* (SiO$_{2}$)$_{0.71}$(Na$_{2}$O)$_{0.155}$(B$_{2}$O$_{3}$)$_{0.135}$ glass: ML-r2SCAN+rVV10 (remark: a learned potential made the glass) Young's modulus E 45.9 GPa
* Hf$_{18}$Al$_{18}$B$_{64}$ glass (at.%): ML-DFT-r2SCAN (remark: a learned potential made the glass; the modulus is about 15% above a fully relaxed glass's) Young's modulus E 211 GPa
* (HfO$_{2}$)$_{0.658}$(La$_{2}$O$_{3}$)$_{0.221}$(Al$_{2}$O$_{3}$)$_{0.121}$ glass: ML-r2SCAN+rVV10 (remark: a learned potential made the glass) Young's modulus E 115 GPa
* Sc$_{2}$O$_{3}$ glass: ML-r2SCAN+rVV10 (remark: a learned potential made the glass) Young's modulus E 138 GPa